Machine-learning estimates for materials that may not exist (not first-principles results)

Calculations on amorphous As40P33Te27 with ML-r²SCAN with HSE06's shift (remark: a learned potential made the glass; this method failed a lab check) yield an estimated Tauc gap energy E_T of 0.61 eV.